Estimates for ideal, clean interfaces

We ran surrogate r2SCAN+rVV10 on cubic FeCo(110) on hexagonal LaZn5(11-21) and found that its ideal work of separation (W_sep) is 3.12 J m-2.
We ran surrogate r2SCAN+rVV10 on body-centered cubic Na(100) on tetragonal CdSnAs2(110) (remark: this method failed a lab check: work of separation) and found that its ideal work of separation (W_sep) is 1.25 J m-2.
When rhombohedral Ca2AsI(0001) on cubic NaF(100) is calculated with surrogate r2SCAN+rVV10, the ideal work of separation (W_sep) is 0.13 J m-2.
When hexagonal Ru(0001) on cubic CdTe(110) is calculated with surrogate r2SCAN+rVV10 (remark: this method failed a lab check: work of separation), the ideal work of separation (W_sep) is 1.61 J m-2.